Output of a DFT surrogate for known or invented materials.

[ML-r2SCAN+rVV10] Ti-ended 211 MAX-type Ti2GaC(0001) with a Sc(0001) overlayer (remark: this method failed a lab check): ideal work of separation = 3.52 J m-2
[ML-r2SCAN+rVV10] Pb(111) on MoO3(100) (molybdite structure) (remark: this method failed a lab check): ideal work of separation = 0.58 J m-2